At the ML-r²SCAN level, SrCe2Te3 (P-3m1) shows a compression modulus of 44.0 GPa.

According to ML-r²SCAN, Ni2YLa (Amm2) has an unscreened plasma frequency of 3.94 eV.

According to ML-r²SCAN, YbNaGe2B12 (Imma) has an average linear thermal expansion coefficient at 300 K of 6.0 10⁻⁶/K.

At the ML-r²SCAN level, amorphous Hf87Ta13 oxynitride with 21% N (remark: a learned potential made the glass) shows a low-frequency dielectric constant of 22.2.